Rough figures, taken from calculations and perturbed at random.

Approximate HSE06 ε(2-/-) − Ev for Ga on As's site next to N on As's site in zinc-blende GaAs (F-43m): about 0.49 eV.
The value we adopt for the approximate r²SCAN metastable ε(-/0) − Ev of N on P's site next to a vacancy of P in zinc-blende InP (F-43m) is about 0.92 eV.
As for Ga in place of Ge or Si at the interface of Ge on Si(110) (1.59×10¹⁴ per cm²), the dopant energy on the Ge lattice site in the second Ge atomic layer from the interface, relative to the primary interface site with approximate r²SCAN comes out at about -0.03 eV.
For interstitial H at the Ge/Si0.25Ge0.75(001) interface (1.59×10¹⁴ atoms/cm²) (remark: the alloy is an ordered stand-in), we find the approximate r²SCAN E_seg (relative to bulk Si0.25Ge0.75) to be about 0.1 eV.
Note on C on Si's site next to interstitial F in alpha-quartz SiO2 (P3221) (remark: C_Si–F_i(+1) can rearrange into a lower defect; C_Si–F_i can rearrange into a lower defect; F_i(+1) can rearrange into a lower defect; F_i can rearrange into a lower defect): binding energy Eb (C_Si^{0} + F_i^{+} -> (C_Si-F_i)^{+}, isolated defects minus complex) with approximate HSE06 is about 1.67 eV.
The short answer is that the approximate HSE06 metastable Ec − ε(2+/3+) for Zr on the Ga site paired with an O-site vacancy in β-Ga2O3 (remark: Zr_Ga–v_O(+3) has rearranged away from the named sites) is about 0.57 eV.
Checked the approximate HSE06 interfacial segregation energy (Ge bulk reference) for Be in place of Ge or Si at the interface of Ge on Si(110) (1.59×10¹⁴ per cm²) and got 0.15 eV.
Approximate r2SCAN (Ansatz, on VASP's structure) predicts the n-SBH change for As_Si at the a-Y0.33Si0.67/Si contact (sample 3, plane 1, site 3, neighbours: 1 Y, 4 Si) to be -0.1 eV.
The ΔEm for 3D migration obtained with approximate r²SCAN for diffusion of Pt-site Au via Pt vacancies in fcc Pt (No. 225) is about 1.06 eV.
The approximate r2SCAN+rVV10 with HSE06 band edges prediction for the ΔEc (Te relative to SiO2) of P3121 Te(10-10) on I-42d SiO2(100) is -2.65 eV.
For a substitutional Au impurity paired with a substitutional Bi impurity in diamond cubic Si, approximate r²SCAN gives the ε(-/0) − Ev as 0.8 eV.
Approximate r²SCAN unrelaxed work of adhesion for NbOs on amorphous ZrO2 (remark: a learned potential made the glass): about 2.50 J m-2.
Approximate r²SCAN migration energy (Em) parallel to [0 1 0] for diffusion of Ga-site Y via Ga vacancies in β-Ga2O3 (No. 12, -3 charge state) (remark: r2SCAN's barrier changed by +0.34 eV from the smaller supercell to the larger, so it may not be converged in the cell's size; In r2SCAN a form with the empty site further from the guest, or the host further rearranged, lies up to 0.2 eV below the lowest compact form): 2.28 eV.
